Machine-learning estimates (not first-principles results):

non-crystalline In20Ge17Sb9Se54 (at.%)
functional: ML-r2SCAN with HSE06's shift
remark: a learned potential made the glass; this method failed a lab check
estimated E_Tauc: 0.95 eV

non-crystalline Ge25Sb21S54 (at.%)
functional: ML-r2SCAN with HSE06's shift
remark: a learned potential made the glass; this method failed a lab check
estimated E_Tauc: 1.25 eV

non-crystalline (Al2O3)0.509(La2O3)0.216(HfO2)0.276
functional: ML-r2SCAN with HSE06's shift
remark: a learned potential made the glass; this method failed a lab check
estimated E_Tauc: 5.95 eV

non-crystalline (SiO2)0.667(B2O3)0.207(Al2O3)0.107(La2O3)0.02
functional: ML-r2SCAN with HSE06's shift
remark: a learned potential made the glass; this method failed a lab check
estimated E_Tauc: 7.02 eV

non-crystalline Zn24Sb21Se35S20 (at.%)
functional: ML-r2SCAN with HSE06's shift
remark: a learned potential made the glass; this method failed a lab check
estimated E_Tauc: 1.64 eV

non-crystalline (SiO2)0.667(P2O5)0.18(K2O)0.12(Li2O)0.033
functional: ML-r2SCAN with HSE06's shift
remark: a learned potential made the glass; this method failed a lab check
estimated E_Tauc: 7.07 eV

amorphous B33Al29N21Nb17 oxide
functional: ML-r2SCAN with HSE06's shift
remark: a learned potential made the glass; this method failed a lab check
estimated E_Tauc: 4.41 eV

non-crystalline La52Ge48 (at.%)
functional: ML-r2SCAN with HSE06's shift
remark: a learned potential made the glass; this method failed a lab check
estimated E_Tauc: 2.06 eV